Calculated results with some random noise added

α-Al2O3 (R-3c), Hf replacing an Al atom next to La at an Al site
functional: approximate HSE06
energy lowering upon pairing, Hf_Al(+1) + La_Al(0) → Hf_Al–La_Al(+1): 0.57 eV

monoclinic HfO2 (P21/c), substitutional Al on the Hf sublattice next to a Ta atom occupying a Hf site
functional: approximate HSE06
binding energy at E_F = mid-gap: 0.37 eV

4H-SiC, first-neighbour pair formed by the Be-on-Si substitution and one P atom in place of a host Si atom
functional: approximate HSE06
0/-1 level, VBM-referenced: 0.66 eV

hexagonal GaN, nearest-neighbor pair of phosphorus in place of one nitrogen atom and a manganese atom occupying a gallium site
functional: approximate HSE06
complex binding energy with E_F at mid-gap: 0.56 eV

α-quartz SiO2, single Mg atom replacing Si immediately neighbouring the P-on-Si substitution
functional: approximate HSE06
remark: the host may rearrange around Mg_Si–P_Si(+1)
+1/0 level, VBM-referenced: 1.1 eV

bixbyite Y2O3, interstitial B in charge state +3
functional: approximate HSE06
rate-limiting migration barrier (in all three dimensions): 2.41 eV